Surrogate-model predictions for possibly hypothetical materials

Np3Hg4SbSe4 (R3m), (12-32) surface by ML-r²SCAN+rVV10 -> surface energy γ 0.62 J/m2